SrZrO$_{3}$/Sr$_{0.5}$Ca$_{0.5}$ZrO$_{3}$ heterojunction on a (001) SrTiO$_{3}$ substrate | an ML model of a dielectric-dependent hybrid + spin-orbit coupling (remark: this method failed a lab check) | barrier height for electrons going from SrZrO$_{3}$ to Sr$_{0.5}$Ca$_{0.5}$ZrO$_{3}$: 0.11 eV
Cd$_{2}$HgMgS$_{4}$ (I-4, No. 82), copper substituting for magnesium | ML-DD-RSH-CAM (remark: further charges may be stable) | transition level ε(0/−1) measured from the VBM: 1.86 eV
LiMg2MnPtF12 (P21/c), at 300 K | ML-r²SCAN+U | monoisotopic lattice thermal conductivity: 2.97 W m⁻¹ K⁻¹
Cd$_{3}$O$_{5}$Pr (Cmcm, No. 63), (131) facet | ML-r²SCAN | work function Φ: 4.70 eV